crystal; space group; theory; heat of formation [eV atom⁻¹]
YMg9Sc2MoPd12; I23, cubic; ML-r2SCAN; -0.65
TlMo2O2Cl7; P-1, triclinic; ML-r2SCAN+U; -1.32
Ni12B5As; Immm, orthorhombic; ML-r2SCAN; -0.24
Sr8LaGeIr6; Im-3m, cubic; ML-r2SCAN; -0.20
kesterite-type Cu2MgSnSe4; -; ML-r2SCANh; -0.66
CaAuRuGa2; Imm2; ML-r2SCAN; -0.46
LiB2H7; P4122; ML-r2SCAN; -0.25
Ti4MnPtAl2; Pmmm, orthorhombic; ML-r2SCAN; -0.50
TiRu3Ga2; P4/mmm; ML-r2SCAN; -0.56
ZnIn2ZrN4; Pmn21, orthorhombic; ML-r2SCAN+rVV10; -0.61
Zn7Bi8SnP8S8; P1, triclinic; ML-HSE06; -0.31
Co5PdBa12; P-3m1, trigonal; ML-r2SCAN+rVV10; 0.08